Estimated by a model fitted to DFT

* 3C-SiC (F-43m), S–Ni complex (S_C–Ni_Si): estimated hybrid DFT (HSE06) (remark: shallow levels aren't counted) transition level below conduction band (+2/+1) 2.23 eV
* monoclinic HfO2 (P21/c), Nb on Hf's site next to interstitial Cu: surrogate hybrid DFT (HSE06) binding energy (positive if they attract) (Nb_Hf(+1) + Cu_i(+2) → Nb_Hf–Cu_i(+3)) -0.32 eV